Machine-learning estimates, not calculations

{"formula": "Pm-3m ScPt(110) on R-3m NaTmS2(10-14)", "xc": "ML-estimated r²SCAN+rVV10", "remark": "this method failed a lab check: work of separation", "work of separation (WoS) [J m⁻²]": 1.26}
{"formula": "Fm-3m scandium monosulfide (100) on P-3m1 GST(0001)", "xc": "ML-estimated r²SCAN+rVV10", "remark": "this method failed a lab check: work of separation", "work of separation (WoS) [J m⁻²]": 0.72}
{"formula": "Fm-3m lutetium monosulfide (100) on Ia-3 lutetium oxide (100)", "xc": "ML-estimated r²SCAN+rVV10", "remark": "this method failed a lab check: work of separation", "work of separation (WoS) [J m⁻²]": 1.26}
{"formula": "Pm-3m YbPd(110) on I-42d silver indium selenide (110)", "xc": "ML-estimated r²SCAN+rVV10", "remark": "this method failed a lab check: work of separation", "work of separation (WoS) [J m⁻²]": 1.71}
{"formula": "Pnma dicobalt silicide (001) on Pm-3m TiIr3(111)", "xc": "ML-estimated r²SCAN+rVV10", "work of separation (WoS) [J m⁻²]": 4.73}
{"formula": "Fm-3m cadmium fluoride (111) on P63/mmc barium nickelate (10-10)", "xc": "ML-estimated r²SCAN+rVV10", "work of separation (WoS) [J m⁻²]": 0.56}
{"formula": "C2/m Sr2Ru3O10(100) on I41md tantalum phosphide (001)", "xc": "ML-estimated r²SCAN+rVV10", "work of separation (WoS) [J m⁻²]": 4.02}
{"formula": "lead(001)/hafnium oxide (110) (polar orthorhombic hafnia structure) interface", "xc": "ML-estimated r²SCAN+rVV10", "remark": "this method failed a lab check: a work of adhesion's change between two substrates", "interfacial cleavage energy [J m⁻²]": 0.68}
{"formula": "Cmcm nickel monoboride (111) on Pm-3m YMg(110)", "xc": "ML-estimated r²SCAN+rVV10", "work of separation (WoS) [J m⁻²]": 2.98}
{"formula": "Im-3m iron(100) on Fd-3m YNi2(100)", "xc": "ML-estimated r²SCAN+rVV10", "work of separation (WoS) [J m⁻²]": 3.45}
{"formula": "P63/mmc Ti2GaC(0001) on C2/m Pt3Si(110)", "xc": "ML-estimated r²SCAN+rVV10", "work of separation (WoS) [J m⁻²]": 5.3}
{"formula": "Fm-3m rhodium(111) on I4/mmm OsAl2(001)", "xc": "ML-estimated r²SCAN+rVV10", "remark": "this method failed a lab check: work of separation", "work of separation (WoS) [J m⁻²]": 4.46}